# A fitted model's guesses for known or invented materials

Crystal	Functional	Remark	n-type Schottky barrier height [eV]
D03 Fe3Si(111)/ilmenite-type CaSnO3(10-14) interface	ML-r2SCAN+rVV10 with HSE06 band edges	this method failed a lab check	0.74
I4/mmm TiAl3(112) on Fdd2 PdF4(100)	ML-r2SCAN+rVV10 with HSE06 band edges	this method failed a lab check	0.97
P4/mmm TiAlN2(001) [rock salt (100)] on Fm-3m BaSe(100)	ML-r2SCAN+rVV10 with HSE06 band edges	this method failed a lab check	-0.02
δ-NbN(100)/trigonal BeF2(10-11) interface	ML-r2SCAN+rVV10 with HSE06 band edges	this method failed a lab check	2.90
trigonal Sc2C(0001)/fluorite CaF2(110) interface	ML-r2SCAN+rVV10 with HSE06 band edges	this method failed a lab check	1.34
cubic RuAl(100)/tetragonal BaSrTi2O6(110) [perovskite (100)] interface	ML-r2SCAN+rVV10 with HSE06 band edges	this method failed a lab check	0.62
monoclinic NbAs2(001)/trigonal La2O2S(01-11) interface	ML-r2SCAN+rVV10 with HSE06 band edges	this method failed a lab check	1.06
hexagonal Ti2AlC(0001)/tetragonal HfO2(001) interface	ML-r2SCAN+rVV10 with HSE06 band edges	this method failed a lab check	1.11
fcc Ag(110)/X1-La2SiO5(010) interface, coincidence cell 2	ML-r2SCAN+rVV10 with HSE06 band edges	this method failed a lab check	2.60
hexagonal Ru(10-10)/trigonal SrMg2N2(10-11) interface	ML-r2SCAN+rVV10 with HSE06 band edges	this method failed a lab check	1.41
hexagonal TaSi2(10-10)/cubic ScNiSb(110) interface	ML-r2SCAN+rVV10 with HSE06 band edges	this method failed a lab check	0.27
C15 LuIr2(110)/cubic ZnS(111)A interface	ML-r2SCAN+rVV10 with HSE06 band edges	this method failed a lab check	1.35